Estimated by a model fitted to DFT

With surrogate r²SCAN+rVV10, we obtain for Pnma ZrPtGe(100) on Pm-3m ScPt(110) a work of separation (WoS) of 2.9 J m-2.